These calculated values have been blurred a little, so none is exact

{"compound": "4H-SiC", "system": "B on the C site next to P replacing a C atom", "method": "approximate HSE06", "reaction energy gain for B_C(-1) + P_C(+1) → B_C–P_C(0) [eV]": 0.03}
{"compound": "wurtzite GaN", "space_group": "P63mc", "system": "C_N-Si_Ga pair", "method": "approximate HSE06", "remark": "the host may rearrange around C_N(+3)", "binding energy at E_F = the valence band's top [eV]": -0.25}